{"compound": "Pb₂BiVO₆", "space_group": "P2₁2₁2₁", "method": "ML-r2SCAN", "electronic permittivity": 5.16}
{"compound": "Y2TaO5", "space_group": "P42/m", "method": "ML-HSE06", "electronic permittivity": 4.43}
{"compound": "Sr₄PdO₅", "space_group": "I4/m", "method": "ML-r2SCAN", "electronic permittivity": 4.69}
{"compound": "MoO₂F₂ (molybdenum difluoride dioxide)", "space_group": "Cmcm", "method": "ML-r2SCAN and r2SCAN+rVV10", "electronic permittivity": 3.40}